Calculated results with some random noise added

approximate HSE06 predicts that a Zr dopant on an Y site complexed with the O vacancy in C-type Y$_{2}$O$_{3}$ has a transition level ε(0/-1) measured from the VBM of 5.3 eV.